Estimates from a network trained on simulations for real and hypothetical materials (not calculations).

| Compound | Method | Remark | Electron injection barrier [eV] |
|---|---|---|---|
| Pmmn Cu3Sn(100) on Fm-3m MgO(100), fit 2 | ML-r2SCAN+rVV10 with HSE06 band edges | this method failed a lab check | 3.96 |
| Au(100)/single-layer HfS₂ | ML-r2SCAN+rVV10 with HSE06 band edges | this method failed a lab check | 0.33 |